BiNb2AsS4O5 (P2_1, no. 4) was studied in ML-HSE06, where its predicted band gap equals 2.2 eV.

Within ML-HSE06, U2GaCs2Se6 (C2/m, no. 12) is found to have a predicted band gap of 0.9 eV.

Cd2Tl2Y2SiTe7 (Pm, no. 6) was studied in ML-G0W0 with spin-orbit coupling, where its predicted band gap equals 1.3 eV.

Within ML-DD-r2SCANH with spin-orbit coupling, CeNa2Cl6 (Pmm2, no. 25) is found to have a predicted band gap of 4.3 eV.

Sr2Ge3Si (R32, no. 155) was studied in ML-HSE06, where its predicted band gap equals 0.1 eV.

Al2AgCsCl8 (R-3, no. 148) was studied in ML-HSE06, where its predicted band gap equals 5.5 eV.

Within ML-HSE06, Al3Mn4MgF22 (P6_322, no. 182) is found to have a predicted band gap of 2.2 eV.

Within ML-GW (G0W0@r2SCAN), Pb10Tl3K2I5O10 (P-1, no. 2) is found to have a predicted band gap of 3.0 eV.

Cs2ReI5Br (I4mm) was studied in ML-HSE06, where its predicted band gap equals 2.1 eV.

InCu3Si6Sn2N12 (P-6m2, no. 187) was studied in ML-HSE06, where its predicted band gap equals 1.4 eV.

Within ML-HSE06, NpU3K4O12 (Im-3m, no. 229) is found to have a predicted band gap of 3.2 eV.

Cu3Ag2O4 (C2/c, no. 15) was studied in ML-HSE06, where its predicted band gap equals 2.1 eV.

Within ML-HSE06, Pb2Sb2O7 (Naples yellow) (R-3, no. 148) is found to have a predicted band gap of 3.3 eV.

Within ML-HSE06, TmGdZnO4 (C222_1, no. 20) (remark: 4f levels left out) is found to have a predicted band gap of 4.6 eV.

KSeO2Br (P21/m) was studied in ML-HSE06, where its predicted band gap equals 2.7 eV.

Within ML-HSE06, W3Ga2Li2TeO16 (P2, no. 3) is found to have a predicted band gap of 4.3 eV.

Within ML-HSE06, V2OsN6H6 (P6_3/mcm, no. 193) is found to have a predicted band gap of 1.9 eV.

TaPbO3F (P2_1/c, no. 14) was studied in ML-HSE06, where its predicted band gap equals 4.7 eV.

Within ML-HSE06, WNbTiBi5O15 (Cc, no. 9) is found to have a predicted band gap of 3.5 eV.

Within ML-HSE06, Bi2CuMg3La3AsP5 (P6_3mc, no. 186) is found to have a predicted band gap of 0.4 eV.

Sc3AsS2 (C2/c, no. 15) was studied in ML-HSE06, where its predicted band gap equals 0.0 eV.

Within ML-HSEsol, Mn8InMg6Br24 (C2, no. 5) is found to have a predicted band gap of 3.3 eV.

KAl3Cr2O14H6 (R-3m, no. 166) was studied in ML-HSE06, where its predicted band gap equals 4.2 eV.

C6H4ICu2N5 (Cc, no. 9) was studied in ML-HSE06, where its predicted band gap equals 2.5 eV.

Within ML-HSE06, Tl4Nb8La3C8 (P-3m1, no. 164) is found to have a predicted band gap of 0.0 eV.

GaFeSbMoF16 (P2_1/c, no. 14) was studied in ML-HSE06, where its predicted band gap equals 1.8 eV.

In12Ga11Ge2Sb23 (P3m1) was studied in ML-GW (G0W0@r2SCAN), where its predicted band gap equals 0.3 eV.

Ni10ZnO11HF (R3m, no. 160) was studied in ML-HSE06, where its predicted band gap equals 3.4 eV.

Cs8Fr4I3Br6Cl3 (C2/c, no. 15) was studied in ML-HSE06, where its predicted band gap equals 5.0 eV.

WKAsSe2 (Pca21) was studied in ML-DD-r2SCANH with spin-orbit coupling, where its predicted band gap equals 1.2 eV.

Zn2Sr3BaBr2Cl2O4 (I4mm, no. 107) was studied in ML-HSE06, where its predicted band gap equals 3.3 eV.

Within ML-HSE06, GaNb2Sb3 (P-4m2, no. 115) is found to have a predicted band gap of 0.0 eV.